Machine-learning estimates, not calculations

- monoclinic HfO₂, Mnᵢ–V(O): ML-HSE06 association energy (positive means attraction) for V(O)¹⁺ + Mnᵢ⁰ ⇌ (V(O)-Mnᵢ)¹⁺ 1.3 eV
- β-Ga₂O₃ (C2/m), Sn(Ga)–Sc(Ga): ML-estimated HSE06 association energy (positive means attraction) for neutral pair from neutral constituents 0 eV
- HfZrO4 (Pc), W on Zr's site next to interstitial Mn, an ordered alloy: ML-estimated HSE06 association energy (positive means attraction) for W(Zr)¹⁺ + Mnᵢ¹⁺ ⇌ (W(Zr)-Mnᵢ)²⁺ 0.63 eV